Estimates, from a fitted model

# ML-estimated band gap [eV]; ML-estimated Debye temperature [K]; ML-estimated ΔH_f [eV/at.]; ML-estimated nanoindentation hardness [gigapascals]
As₀.₂Se₀.₉₆Bi₀.₈, 0.42 170 -0.29 1.03
Pb₀.₉Mg₀.₁Te₀.₅Se₀.₃₅S₀.₁₅, 0.48 170 -0.48 0.64
Ba₀.₂Sr₀.₈H₂ (Pnma), 3.68 330 -0.61 2.53
RbCaCl3, 7.86 230 -2.62 0.436
Na2CdSi2S6, 3.26 250 -1.04 1.98
Y₀.₅Gd₀.₅NbS₄, 1.53 300 -1.56 2.87
Rb₂LiLaCl₆, 7.11 200 -2.46 0.74
ZnLi₂(PS₃)₂, 3.40 280 -0.83 2.48